Rough figures, taken from calculations and perturbed at random.

Question: For As incorporated on the N sublattice at the AlN-on-GaN(0001) interface (areal density 2.85 × 10¹⁴ cm⁻²), what is the relative energy (N site in bulk-like GaN vs. main interface site) in approximate r²SCAN? Answer: about -0.02 eV.
Turning to Mg on Zr's site next to Nb on Zr's site in monoclinic ZrO2 (P21/c), the approximate HSE06 metastable charge-state transition level (-1/0) referenced to the VBM amounts to 0.69 eV.
This section concerns the As_Si impurity at film site 11 in wide sample 5 of the Si/a-Ti₀.₅₀Si₀.₅₀ interface (local coordination 4 Ti + 3 Si), whose change in electron Schottky barrier height in approximate r2SCAN (Ansatz, on VASP's structure) is -0.03 eV.
Based on approximate r²SCAN, the energy difference ΔE for Ge-site substitution in the first Ge atomic layer, measured from the main interface site for substitutional P on the Ge site at the GaAs/Ge(110) interface (areal density 1.46 × 10¹⁴ cm⁻²) is estimated at about 0.0 eV.
